Values estimated by a neural network for real and hypothetical materials:

At the ML-r2SCAN+rVV10 level, amorphous Zr0.57Hf0.24Ta0.19O2.095 (remark: a learned potential made the glass) shows a material density of 7.01 g/cc.

According to ML-r2SCAN+rVV10, amorphous Cu77Ga23 oxide (remark: a learned potential made the glass) has a material density of 5.49 g/cc.

According to ML-DFT (r2SCAN), amorphous W0.66Mo0.34 (remark: a learned potential made the glass) has a material density of 15.74 g/cc.

According to ML-r2SCAN+rVV10, amorphous Si19Ge32Te49 (remark: a learned potential made the glass) has a material density of 4.90 g/cc.